Estimates for ideal, clean interfaces

| Formula | Theory | Remark | Interfacial work of separation [J/m2] |
|---|---|---|---|
| rhombohedral SrCN2(11-20)/trigonal BeF2(10-10) | ML-predicted r²SCAN+rVV10 | - | 0.91 |
| I4/mmm SrGa4(112) on Pnnm PtO2(110) | ML-predicted r²SCAN+rVV10 | this method failed a lab check: work of separation | 3.3 |
| Fm-3m TiN(100) on Fm-3m PbTe(100) | ML-predicted r²SCAN+rVV10 | this method failed a lab check: work of separation | 0.63 |
| CsCl-type PrHg(100)/tetragonal Zr2Ni(211) | ML-predicted r²SCAN+rVV10 | - | 2.82 |
| rhombohedral ZnGeO3(0001)/orthorhombic BaBr2(001) | ML-predicted r²SCAN+rVV10 | - | 0.9 |
| rhombohedral Pt3Te4(0001)/hexagonal Zr5Ge3(0001) | ML-predicted r²SCAN+rVV10 | - | 1.96 |
| Cmcm NiB(111) on R-3m KSmS2(10-11) | ML-predicted r²SCAN+rVV10 | this method failed a lab check: work of separation | 0.77 |
| cubic LaTe(100)/CsCl-type ThTe(110) | ML-predicted r²SCAN+rVV10 | - | 0.94 |
| cubic NaBr(100)/orthorhombic MoO3(100) | ML-predicted r²SCAN+rVV10 | - | 0.16 |
| P4/mmm K2PtCl4(201) on P42/nmc ZrO2(100) | ML-predicted r²SCAN+rVV10 | - | 0.55 |
| Pa-3 PdSb2(111) on Im-3m Mo(111) | ML-predicted r²SCAN+rVV10 | - | 4.05 |
| Fd-3m LaNi2(111) on Fm-3m ZrB12(111) | ML-predicted r²SCAN+rVV10 | - | 4.54 |
| P42/mnm IrO2(110) on Cmmm Ta5B6(010) | ML-predicted r²SCAN+rVV10 | - | 3.96 |
| tetragonal CoPt(100)/cubic TmMg(100) | ML-predicted r²SCAN+rVV10 | - | 4.8 |
| bcc Mo(110)/orthorhombic V2C(111) | ML-predicted r²SCAN+rVV10 | - | 4.72 |
| rhombohedral Y2C(0001)/cubic LiCl(100) | ML-predicted r²SCAN+rVV10 | this method failed a lab check: work of separation | 0.3 |
| I41/amd Sn(101) on P42/mnm ZnF2(100) | ML-predicted r²SCAN+rVV10 | this method failed a lab check: work of separation | 0.42 |
| Ni(001) bonded to ScB2(10−11) | ML-predicted r²SCAN+rVV10 | this method has passed no lab check, and failed one on pairs that react | 4.22 |
| B1 KI(100)/trigonal SrZn2P2(0001) | ML-predicted r²SCAN+rVV10 | - | 0.36 |
| Fm-3m Pb(100) on Im-3m Na(110) | ML-predicted r²SCAN+rVV10 | - | 0.91 |
| Li(110) bonded to HfC(001) | ML-predicted r²SCAN+rVV10 | this method has passed no lab check, and failed one on pairs that react | 1.75 |
| trigonal Sb2Te(0001)/orthorhombic AlTaO4(010) | ML-predicted r²SCAN+rVV10 | this method failed a lab check: work of separation | 0.34 |
| orthorhombic Pd3S(111)/orthorhombic BaH2(001) | ML-predicted r²SCAN+rVV10 | this method failed a lab check: work of separation | 1.93 |
| hexagonal Pd2Si(10-10)/rhombohedral SrNiF6(10-10) | ML-predicted r²SCAN+rVV10 | this method failed a lab check: work of separation | 2.56 |
| NaCl-type ThGe(100)/tetragonal K2PtCl4(001) | ML-predicted r²SCAN+rVV10 | this method failed a lab check: work of separation | 0.81 |
| I4/mmm TiAl3(001) on I4/mcm Mo2B(001) | ML-predicted r²SCAN+rVV10 | - | 5.07 |
| P63/mmc PtSn(10-11) on R-3m NaYS2(10-11) | ML-predicted r²SCAN+rVV10 | this method failed a lab check: work of separation | 1.37 |
| wurtz-stannite Cu2CdSiS4(110)/cubic ZnFe2O4(111) | ML-predicted r²SCAN+rVV10 | - | 0.98 |
| hexagonal Hf5Al3N(10-10)/cubic BaO(100) | ML-predicted r²SCAN+rVV10 | this method failed a lab check: work of separation | 1.27 |
| I4/mmm Pr2O2Te(103) on Fm-3m Mg2Si(110) | ML-predicted r²SCAN+rVV10 | - | 1.07 |
| Fm-3m LaMg3(100) on C2/m Ta2Te3(20-1) | ML-predicted r²SCAN+rVV10 | - | 1.28 |
| Hf(0001) bonded to PbF2(110) | ML-predicted r²SCAN+rVV10 | this method failed a lab check: a work of adhesion's change between two substrates | 2.53 |